A fitted model's guesses for materials that may not exist (not calculations):

* GdInO2 in P3m1, (11-20) surface: ML-DFT-r2SCAN work function φ 3.29 eV